Machine-learning estimates, not calculations

Crystal  Space group  System  Theory  Migration barrier [eV]
SiC  F-43m  Sn substituting C and migrating via a C vacancy carrying total charge +2, 3C  ML-predicted HSE06  6.24